Machine-learning estimates, not calculations

alpha-Ge, nearest-neighbour pair of C substituting for Ge and an interstitial N atom | ML-predicted HSE06 | fixed-charge binding energy (q = +1) 0.94 eV
HfZrO4 [Pc], B_Hf-Fe_i pair, an ordered alloy | estimated HSE06 | reaction energy gain for B_Hf(0) + Fe_i(+4) → B_Hf–Fe_i(+4) 2.05 eV
cubic BN, nearest-neighbour configuration of C occupying one B site and a single Mg atom replacing B | ML-HSE06 | pair binding energy at total charge 0 1.15 eV
zinc-blende ZnS, nearest-neighbour pair of an extra H atom between lattice sites and a single Mg atom replacing Zn | ML-predicted HSE06 | binding energy with pair and constituents neutral 0.08 eV
alpha-quartz GeO2, nearest-neighbor pair of a H interstitial and Li at a Ge site | ML-predicted HSE06 | fixed-charge binding energy for Li_Ge(0) + H_i(+1) → Li_Ge–H_i(+1) 1.73 eV
rutile SnO2, Zn substituting for Sn directly beside As occupying one Sn site | estimated HSE06 | stabilization energy of the pair in As_Sn(+1) + Zn_Sn(+1) → As_Sn–Zn_Sn(+2) 0.14 eV
zircon, ZrSiO4, As on Si's site next to interstitial H | surrogate HSE06 | binding energy (attraction positive) for As_Si(+1) + H_i(+1) → As_Si–H_i(+2) -0.35 eV
4H-SiC, nearest-neighbour configuration of the As-on-Si substitution and the In_Si substitutional defect | ML-estimated HSE06 | E_B (neutral) 3.21 eV